# Surrogate-model predictions for possibly hypothetical materials (not simulated directly)

| formula | space group | method | volume [Å³/atom] |
|---|---|---|---|
| ZrTi15Mo4N19 | P4/mmm | ML-DFT-r2SCAN | 9.78 |